| Formula | Theory | Remark | Result |
|---|---|---|---|
| β-Ga1.25Al0.75O3/β-AlGaO3 interface grown on β-Al0.5Ga1.5O3(−201) | an ML model of a dielectric-dependent hybrid + SOC | this method failed a lab check | valence band lineup (β-Al0.75Ga1.25O3 measured from β-AlGaO3) 0.08 eV |
| Ba0.5Sr0.5Zr0.25Ti0.75O3/LaAl0.75In0.25O3 on LaAl0.75Sc0.25O3(001) | an ML model of a dielectric-dependent hybrid + SOC | this method failed a lab check | valence band lineup (Ba0.5Sr0.5Zr0.25Ti0.75O3 measured from LaAl0.75In0.25O3) 0.14 eV |
| LaAl0.5Sc0.5O3/SrHfO3 on Sr0.5Pb0.5HfO3(001) | an ML model of a dielectric-dependent hybrid + SOC | this method failed a lab check | valence band lineup (LaAl0.5Sc0.5O3 measured from SrHfO3) 0.55 eV |
| KNb0.5Ta0.5O3/Bi0.5Y0.5ScO3 interface grown on Y0.5Bi0.5Ga0.75Lu0.25O3(001) | an ML model of a dielectric-dependent hybrid + SOC | this method failed a lab check | valence band lineup (KTa0.5Nb0.5O3 measured from Y0.5Bi0.5ScO3) -1.07 eV |
| PbTiO3/Ba0.5Sr0.5Sn0.75Ge0.25O3 on K0.5Ag0.5NbO3(001) | an ML model of a dielectric-dependent hybrid + SOC | this method failed a lab check | valence band lineup (PbTiO3 measured from Ba0.5Sr0.5Sn0.75Ge0.25O3) 1.54 eV |
| BaTi0.25Zr0.75O3/BaTiO3 interface grown on SrHf0.25Ti0.75O3(001) | an ML model of a dielectric-dependent hybrid + SOC | this method failed a lab check | valence band lineup (BaZr0.75Ti0.25O3 measured from BaTiO3) -0.58 eV |
| Bi0.5La0.5LuO3/Pb0.5Ba0.5HfO3 interface grown on LaScO3(001) | an ML model of a dielectric-dependent hybrid + SOC | this method failed a lab check | valence band lineup (La0.5Bi0.5LuO3 measured from Ba0.5Pb0.5HfO3) 0.52 eV |
| β-Al0.75Ga1.25O3/β-Al0.5In0.25Ga1.25O3 on β-Al0.5In0.25Lu1.25O3(001) | an ML model of a dielectric-dependent hybrid + SOC | this method failed a lab check | valence band lineup (β-Al0.75Ga1.25O3 measured from β-Al0.5In0.25Ga1.25O3) -0.09 eV |